Machine-learning estimates for known or invented materials:

| Compound | Space group | Case | Theory | Remark | Result |
|---|---|---|---|---|---|
| amorphous Hf65Mg15P14La6 oxide | - | - | ML-r2SCAN+rVV10 | a learned potential made the glass | volumetric mass density 7.47 g cm⁻³ |
| SrPrSe2F | P-1 | at 300 K | ML-r²SCAN | - | κ_L (isotopically pure) 1.71 W m⁻¹ K⁻¹ |